Estimated by a model fitted to DFT

1. monoclinic HfO2 [P21/c], K on Hf's site next to interstitial N: ML-predicted HSE06 hybrid DFT binding energy (positive if they attract) (K_Hf(-3) + N_i(+2) → K_Hf–N_i(-1)) 2.53 eV
2. 4H-SiC, pair made of a silver-on-carbon substitution and a boron-on-carbon substitution: surrogate HSE06 hybrid DFT binding energy (positive if they attract) (Ag_C(+1) + B_C(0) → Ag_C–B_C(+1)) 1.53 eV
3. monoclinic ZrO$_2$, pair made of a tin-on-zirconium substitution and a titanium-on-zirconium substitution: surrogate HSE06 hybrid DFT binding energy (positive if they attract) (between neutral defects) 0.11 eV
4. α-Al2O3 [R-3c], Ag on Al's site next to Na on Al's site: surrogate HSE06 hybrid DFT binding energy (positive if they attract) (between neutral defects) 1.19 eV